Estimates from a network trained on simulations for known or invented materials (not calculations):

Calculations on the interface between Al₀.₆B₀.₄O₁.₅ and 4H-SiC with ML-r²SCAN with hybrid band edges (remark: a learned potential made the glass; this method failed a lab check) yield a conduction band step from the semiconductor to the insulator of 1.74 eV.